Estimated by a model fitted to DFT

* MgO (Fm-3m, No. 225), lithium–phosphorus complex (Li_Mg–P_O): estimated HSE06 (remark: shallow levels aren't counted) transition level above valence band (+2/0) 1.81 eV
* wurtzite AlN (P63mc, No. 186), germanium–tin complex (Ge_Al–Sn_Al): estimated HSE06 (remark: shallow levels aren't counted) transition level above valence band (0/-2) 4.92 eV
* HfSiO4 (I41/amd, No. 141), migration of the S_O–Va_O pair, zircon-type, +1 charge state: estimated HSE06 migration barrier 3.45 eV
* ZrSiO4 (I41/amd), Al on Si's site next to Sn on Zr's site: ML-predicted HSE06 binding energy (positive if they attract) (Al_Si(+1) + Sn_Zr(0) → Al_Si–Sn_Zr(+1)) 0.25 eV